* Hf2C2N [P-6m2]: ML-r²SCAN intrinsic resistivity at 300 K 28.5 μΩ cm
* Ir(001)/LaPO4(010) interface: ML-r2SCAN+rVV10 with HSE06 band edges Schottky barrier Φn 4.26 eV